Estimates, from a fitted model

Each compound, then its ML-estimated E_g [eV]
I2O7 | 3.11